ML-r²SCAN+rVV10 gives amorphous Si68Al25B7 oxynitride with 40% N (remark: a learned potential made the glass) a density of 2.7 g/cm³. ML-r²SCAN+rVV10 gives amorphous Sn76In12Sc12 oxide (remark: a learned potential made the glass) a density of 6.4 g/cm³.